Machine-learning estimates, not calculations

Compound & Symmetry & Case & Method & Remark & Location of ε(-1/-2) above the valence band edge [eV] \\
\hline
monoclinic HfO2 & P21/c & vacancy of O next to interstitial Cu & ML-predicted HSE06 & shallow levels aren't counted & 5.39 \\